# A fitted model's guesses for possibly hypothetical materials (not first-principles results)

Formula, Space group, Theory, Remark, Result
interface between largely disordered CaW and a-Al2O3, -, ML-r2SCAN, a learned potential made the glass; this method failed a lab check, effective work function 3.22 eV
a-Y20.3Si12.9La2.2Ta1.5O63.2, -, an ML model of a learned potential, -, density 4.56 g/cm³
lanthanum oxychloride (LaOCl), "P6322, no. 182", ML-r2SCAN, without LO-TO splitting, top optical phonon 455 cm-1
amorphous Ge16Si17Te16S51, -, an ML model of a learned potential, -, density 2.76 g/cm³
4H-SiC/a-B0.8Sc0.2O1.5 interface, -, ML-r²SCAN with hybrid band edges, a learned potential made the glass; this method failed a lab check, electron barrier 2.68 eV
ML MoTe2/a-Sr0.6Al0.4O1.2 interface, -, ML-r²SCAN with hybrid band edges, a learned potential made the glass; this method failed a lab check, electron barrier 2.84 eV
Ga2TeSe2O4, I-42m, ML-r2SCAN, -, predicted band gap 1.25 eV
a-Zr16.3La8.5Si7.1Y3.5O64.7, -, ML-r²SCAN with HSE06's shift, a learned potential made the glass; this method failed a lab check, predicted Tauc gap 5.42 eV
(1-11)-oriented Ni14MoP2Pt5 surface, "P1, no. 1", ML-r2SCAN, -, adsorption energy of N by r2SCAN -0.70 eV
Ag host with Cl solute at T = 600 K, -, ML-r2SCAN, -, free energy of segregation to grain boundaries -0.49 eV
amorphous Hf55Al32Zr13 oxide, -, ML-r²SCAN+rVV10, a learned potential made the glass, formation energy -3.58 eV/atom
"interface of Ge with ZnSe1−xTex (x = 0.0625), strained to Si0.5Ge0.5 (001)", -, ML-HSE06 + spin-orbit coupling, this method failed a lab check, hole barrier from the first layer into the second 1.34 eV